| Crystal | Space group | System | Theory | Remark | Result |
|---|---|---|---|---|---|
| Ta2Ge3Se8 | Pbam | V(Se) | ML-hybrid DFT (HSE06) | further charges may be stable | transition level ε(+1/0) measured from the VBM 0.41 eV |
| CdTi3O7 | Pba2 | - | ML-r²SCANh | - | high-frequency relative permittivity 5.06 |
| P41212 Ti5Si4(001) on Pmn21 Cu2CdSiSe4(010) | - | - | ML-r²SCAN+rVV10 with HSE06 band edges | this method failed a lab check | Ec − EF at the interface 0.54 eV |
| ZrNi2Ga on Si(111), with segregated P | - | - | ML-DFT (r2SCAN) | - | interfacial energy per unit area (γ_int) -0.26 J/m2 |
| Pd3HfS4 | P-43m | - | ML-r²SCAN+rVV10 | - | bare plasma frequency ωpl 2.24 eV |
| Sr2FeCo3Si4 | Cm | - | ML-DFT (r2SCAN) | - | bulk modulus 77 GPa |
| YWSbO6 | Cc | - | ML-r²SCAN+U | - | modulus of elasticity in shear 46.8 GPa |
| Ca3Ce3Gd2Ge3O18 | Cmcm | - | ML-hybrid DFT (HSE06) | without LO-TO splitting | ω_max(Γ) 798 cm⁻¹ |
| KNbO3/Ba0.5Sr0.5Hf0.25Sn0.75O3 heterojunction (substrate: LaAlO3(001)) | - | - | an ML model of a dielectric-dependent hybrid + spin-orbit coupling | this method failed a lab check | valence-band edge of KNbO3 above that of Ba0.5Sr0.5Hf0.25Sn0.75O3 0.41 eV |
| interface between RuZr and a-HfSiO4, with 2 O/nm² at the interface | - | - | ML-DFT (r2SCAN) | a learned potential made the glass | work of adhesion Wad for rigid separation 2.45 J/m2 |
| Sr2InIrO6 | P21/c | neutral In vacancy, In-rich | ML-DFT (r2SCAN) | - | formation energy 4.07 eV |
| BaCaGeS4(001) surface | P2_1/m | from the bulk band edges | ML-r²SCAN+rVV10 | - | ionization energy 3.89 eV |